Task: estimate the ML-r2SCAN meta-GGA result for ZrSc [P6_3/mmc].
Answer: interband ε2 (1.5 eV) 26.4

Task: estimate the ML-r2SCAN meta-GGA result for CuMgAg2 [Pca2_1].
Answer: transverse sound speed 1.95 km/s

Task: estimate the ML-r2SCAN meta-GGA result for Tm3Zn4Sn2Rh6 [C222].
Answer: rms Fermi velocity 4.68 ×10⁵ m/s

Q: What does ML-r2SCAN+rVV10 give for K2PtAs2Se6 [P21/m]?
A: The electron mass (along c) is 0.79 m_e.